Machine-learning estimates for known or invented materials

C₅O₇F in P2₁/c, No. 14 / ML-DFT-HSE06 / predicted band gap: 3.83 eV
Y3RhIn2 in R3c / ML-DFT-HSE06 / predicted band gap: 0.00 eV
ReCd₁₁As₂₄ (rhenium cadmium arsenide) in P2, No. 3 / ML-DFT-HSE06 / predicted band gap: 0.47 eV
BaCa₂Re₃O₉ (barium calcium rhenium oxide) in I4/mmm, No. 139 / ML-DFT-HSE06 / predicted band gap: 2.02 eV
Li₂SiW₃O₁₂ in R3̄m, No. 166 / ML-DFT-HSE06 / predicted band gap: 3.83 eV
Cu₅AgAl₆Si₁₁P₂₀S₄ in P1, No. 1 / ML-DFT-HSE06 / predicted band gap: 1.78 eV
Na₃YPu₂S₆ (sodium yttrium plutonium sulfide) in C2/m, No. 12 / ML-DFT-HSE06 / predicted band gap: 2.48 eV
Bi₃ScNb₁₂O₃₆ (bismuth scandium niobium oxide) in P1, No. 1 / ML-HSEsol / predicted band gap: 3.65 eV
Zr₃Cr₆Ge₂Se₂₁ in C2/m, No. 12 / ML-DFT-HSE06 / predicted band gap: 0.00 eV
Rb₂Rh(IO₃)₆ in R3̄, No. 148 / ML-DFT-HSE06 / predicted band gap: 2.18 eV
V₉SnGe₂SeBr₂ in P4mm, No. 99 / ML-DFT-HSE06 / predicted band gap: 0.00 eV
InGaB₂TeWO₁₂ in P3̄1c, No. 163 / ML-DFT-HSE06 / predicted band gap: 4.24 eV
V₂CoRhGe₂ (vanadium cobalt rhodium germanide) in Pm, No. 6 / ML-DFT-HSE06 / predicted band gap: 1.18 eV
CeOSe in Immm, No. 71 / ML-DFT-HSE06 / predicted band gap: 0.68 eV
CuAl₃O₆ (copper aluminum oxide) in R3, No. 146 / ML-DFT-HSE06 / predicted band gap: 2.84 eV
Fe₆Bi₂Te₁₂S₃ in P6̄m2, No. 187 / ML-DFT-HSE06 / predicted band gap: 0.00 eV
γ-Bi₂WO₆ / ML-DFT-HSE06 / predicted band gap: 3.43 eV
Co(C₄H₆N₈)(N₃)₂ in P1̄, No. 2 / ML-DFT-HSE06 / predicted band gap: 3.46 eV
Y₆Bi₁₇TmO₃₆ (yttrium bismuth thulium oxide) in P1, No. 1 / ML-DFT-HSE06 (remark: 4f levels left out) / predicted band gap: 3.21 eV
FrHoBr₄ (francium holmium bromide) in C2/c, No. 15 / ML-DFT-HSE06 (remark: 4f levels left out) / predicted band gap: 5.20 eV
Sr₃In₂O₆ (strontium indium oxide) in P1, No. 1 / ML-DFT-HSE06 / predicted band gap: 2.95 eV
Mg2SnAs2 in P-3m1 / ML-DD-RSH-CAM with spin-orbit coupling / predicted band gap: 0.48 eV
PaTa₂B₃O₁₂ in I4₁/amd, No. 141 / ML-DFT-HSE06 / predicted band gap: 4.67 eV
Mg₃SnMo₆O₁₆ (magnesium tin molybdenum oxide) in R3̄m, No. 166 / ML-DD-r²SCANH / predicted band gap: 2.35 eV
MnAuF6 in C2/c / ML-DFT-HSE06 / predicted band gap: 2.06 eV
Cl₂₆H₂₀N₂ in C2, No. 5 / ML-DFT-HSE06 / predicted band gap: 4.27 eV
Na₃ScAs₂Se₆ in C2/m, No. 12 / ML-G0W0 with spin-orbit coupling / predicted band gap: 1.95 eV
Cs₃Mn₃V₄O₁₆ (cesium manganese vanadium oxide) in P1̄, No. 2 / ML-DFT-HSE06 / predicted band gap: 2.75 eV
AlSnF₇ (aluminum tin fluoride) in Cmcm, No. 63 / ML-DFT-HSE06 / predicted band gap: 6.42 eV
Ga₄SnSb₂Te in I4̄, No. 82 / ML-DFT-HSE06 / predicted band gap: 0.71 eV
C₁₆H₁₄Cl₂O₃ in P2₁, No. 4 / ML-DFT-HSE06 / predicted band gap: 4.11 eV
La₂Si₂O₇ in P1, No. 1 / ML-G0W0 with spin-orbit coupling / predicted band gap: 7.82 eV